Compound, Symmetry, Case, Theory, Remark, Result
monoclinic BiCrO4Cl, C2/m, -, ML-r2SCAN, -, electron polaron coupling constant α 6.3
triclinic Hf5Al6Co4, P1, -, ML-r2SCAN, -, phonon contribution to the Helmholtz free energy (T = 50 K) 38.0 meV per atom
hexagonal La8Cu4Se4S5, P63/mcm, -, ML-r2SCAN, -, C11 132 GPa
hexagonal MgHf4SnSi2, P-6m2, -, ML-r2SCAN, -, Poisson's ratio 0.266
tetragonal Ca2Sn3AgAs4, P-4m2, -, ML-r2SCAN, -, C13 39 GPa
IrCuRh4, Pm, -, ML-r2SCAN, -, smallest principal value of unscreened ħω_p 4.45 eV
Sc9Fe15Bi3C8, C2/m, -, ML-r2SCAN, -, lowest volume plasmon energy Ep 15.9 eV
triclinic MgAl3Ge2As3Se17, P-1, -, ML-r²SCAN+rVV10, -, ρ 4.21 g/cm^3
rhombohedral RbSmSe2, R-3m, T = 300 K, ML-r²SCAN+rVV10, -, percentage contribution of tunneling to thermal conductivity 2.3
orthorhombic RhCuAuIn, Pmmm, -, ML-r2SCAN, -, Poisson's ratio 0.331
AgMg(110) coating on PbWO4(101), -, -, ML-r²SCAN+rVV10, this method failed a lab check, metal–substrate work of adhesion Wa (not exceeding 2σ_metal) 0.67 J m⁻²
cubic Li2Tb3Mn4Ag3Ge6, Fm-3, -, ML-r2SCAN, -, ΘD 321 K